Output of a DFT surrogate for known or invented materials (not simulated directly).

When amorphous Zn42Mo34Sr24 oxide is calculated with ML-r2SCAN+rVV10 (remark: a learned potential made the glass), the density is 5.27 g/cm³.
We ran ML-r2SCAN+rVV10 on amorphous Sb14Ge7Te68Se11 (remark: a learned potential made the glass) and found that its density is 5.60 g/cm³.
We ran ML-r2SCAN+rVV10 on amorphous niobium hafnium tantalum oxide (Hf/(Nb+Hf+Ta) = 0.37, Ta/(Nb+Hf+Ta) = 0.1) (remark: a learned potential made the glass) and found that its density is 6.22 g/cm³.
When amorphous SrCaON (48.9 at.% Sr, 6.7 at.% Ca, 22.2 at.% O and 22.2 at.% N) is calculated with ML-r2SCAN+rVV10 (remark: a learned potential made the glass), the density is 3.97 g/cm³.